Estimates, from a fitted model

For each compound: ML-estimated bulk modulus [GPa]; ML-estimated volume per atom V₀ [Å³]
Na₀.₆Li₁.₄SO₄ 42.5, 11.6
Ge2Te3 23.8, 31
Al₆As 75, 18.4
VFePd 176, 13.4
Ca₃B₃O₁₀N 81, 11.4
CaYF5 88, 12.6
KSb12Os4 100, 24
Sr(GaGe)2 59, 23
ScGe₂Ni₂ 133, 14.9
VO₂F 31.5, 12.1
S7F2 9.8, 23
Mo₃P₇ (space group Im-3m) 201, 14.6
AlGa 67, 17.9
Al₃Cl₃SO₆ 36.4, 16.6
Bi₂I₃S₃Sc 23.8, 30
OsN₁.₈Ni₀.₂ 293, 10.1
ZnBO₃ 164, 9.1
GeHg₄O₆ 78, 14.9
Si₃P₀.₂N₃.₈ (space group P6₃/m) 240, 10.9
SrBaSbP₂O₉ 64, 14.2
Ru₂Ti₄O 230, 13.7
Nb₃.₂₆Al₀.₇₄ (space group Pm-3n) 178, 17.6
NaRu₄Sb₁₂ 99, 23
Cd₀.₈₇Cu₀.₁₃O 139, 13.1
Sc2Se3 56, 24
Mg₂Li₂SrSi₂ 44.5, 21
Cr₂GeO₄ 133, 11.1
Ga13N2 (space group R-3m) 68, 18.1
LaFe₀.₇₅Al₀.₂₅O₃ 175, 12.1
Ti₈TaHf₃ 104, 18.8
CaLiF₃ 75, 11.1
Zr3S4 (space group P63/m) 89, 19.9